Output of a DFT surrogate for materials that may not exist

| compound | space group | theory | ionization potential [eV] |
|---|---|---|---|
| BaCa6O(PO4)4(11-20) surface | R-3m | ML-r2SCAN | 4.12 |
| MgS(100) surface | Fm-3m | ML-r2SCAN | 5.75 |
| Al2S3(11-20) surface | R-3c | ML-r2SCAN | 6.81 |
| NaNbN2(101) surface | P2/c | ML-r2SCAN+rVV10 | 4.41 |